Estimated by a model fitted to DFT

Calculations on I4/mcm Ta2Si(112) on Cmcm YSi(001) with ML-r2SCAN+rVV10 yield an ideal work of separation (W_sep) of 3.01 J m⁻².
Calculations on a Fm-3m ScSe(100)/Pm-3m HfIr3(110) junction with ML-r2SCAN+rVV10 yield an ideal work of separation (W_sep) of 3.62 J m⁻².
Calculations on CuZn(110) bonded to rutile-type TiO2(101) with ML-r2SCAN+rVV10 (remark: this method failed a lab check: a work of adhesion's change between two substrates) yield a separation work of 0.94 J m⁻².
Calculations on an Im-3m Ta(110)/Fddd TiSi2(001) junction with ML-r2SCAN+rVV10 yield an ideal work of separation (W_sep) of 4.84 J m⁻².
Calculations on Cmcm HfTe5(021) on P63/mmc Ti(0001) with ML-r2SCAN+rVV10 yield an ideal work of separation (W_sep) of 2.83 J m⁻².
Calculations on a Pnnm FeAs2(001)/I-42m Cu2ZnSiTe4(103) junction with ML-r2SCAN+rVV10 yield an ideal work of separation (W_sep) of 1.09 J m⁻².
With ML-r2SCAN+rVV10, we obtain for a Fm-3m PbTe(100)/Pmn2_1 Te2SO7(010) junction an ideal work of separation (W_sep) of 0.16 J m⁻².
Calculations on P-3m1 Ta2C(01-11) on P63/mcm Zr5Ge3(10-10) with ML-r2SCAN+rVV10 yield an ideal work of separation (W_sep) of 3.6 J m⁻².
Calculations on a Pnma Ru2Si(001)/Pmmn Cu3Al(001) junction with ML-r2SCAN+rVV10 yield an ideal work of separation (W_sep) of 3.96 J m⁻².
Calculations on an I4/mmm In(110)/Pm-3m Ti3InN(100) junction with ML-r2SCAN+rVV10 yield an ideal work of separation (W_sep) of 2.14 J m⁻².
With ML-r2SCAN+rVV10, we obtain for a Fm-3m Pt(111)/Cmcm ScGe2(021) junction an ideal work of separation (W_sep) of 3.78 J m⁻².
With ML-r2SCAN+rVV10, we obtain for a P6/mmm AlB2(10-11)/Pm-3m HoHg(111) junction an ideal work of separation (W_sep) of 2.37 J m⁻².
Calculations on Pm-3m VIr3(100) on P-6m2 WC(11-20) with ML-r2SCAN+rVV10 yield an ideal work of separation (W_sep) of 5.59 J m⁻².
With ML-r2SCAN+rVV10, we obtain for CuAu(101) bonded to Li-terminated LiAlO2(101) (remark: this method failed a lab check: a work of adhesion's change between two substrates) a separation work of 0.55 J m⁻².
Calculations on a Pm-3n Nb3Pt(100)/P2_1/c Pd7Se2(10-1) junction with ML-r2SCAN+rVV10 yield an ideal work of separation (W_sep) of 4.22 J m⁻².
With ML-r2SCAN+rVV10, we obtain for a R-3m Bi(0001)/P6_3/mmc CaIn2P2(0001) junction (remark: this method failed a lab check: work of separation) an ideal work of separation (W_sep) of 1 J m⁻².
With ML-r2SCAN+rVV10, we obtain for an Im-3m Na(110)/P4/mbm V3B2(110) junction an ideal work of separation (W_sep) of 1.68 J m⁻².
Calculations on Im-3m Nb(100) on R-3m CaCN2(11-20) with ML-r2SCAN+rVV10 (remark: this method failed a lab check: work of separation) yield an ideal work of separation (W_sep) of 1.48 J m⁻².
With ML-r2SCAN+rVV10, we obtain for I4/mcm Mo2B(001) on I-4 Zr3Te(110) an ideal work of separation (W_sep) of 4.53 J m⁻².
Calculations on a P4_2/mnm MoO2(101)/I4/mmm NbGa3(101) junction with ML-r2SCAN+rVV10 yield an ideal work of separation (W_sep) of 2.23 J m⁻².
With ML-r2SCAN+rVV10, we obtain for a Fm-3m ZrN(100)/P4/nmm TaMoN(001) junction an ideal work of separation (W_sep) of 1.57 J m⁻².
Calculations on a P-3m1 Ag2F(10-10)/Im-3m Nb(100) junction with ML-r2SCAN+rVV10 yield an ideal work of separation (W_sep) of 3.32 J m⁻².
Calculations on Pt(111) bonded to YTaO4(010) with ML-r2SCAN+rVV10 (remark: this method failed a lab check: a work of adhesion's change between two substrates) yield a separation work of 0.87 J m⁻².
With ML-r2SCAN+rVV10, we obtain for C2/m Ni3Sn4(20-1) on I41/amd YVO4(100) (remark: this method failed a lab check: work of separation) an ideal work of separation (W_sep) of 0.66 J m⁻².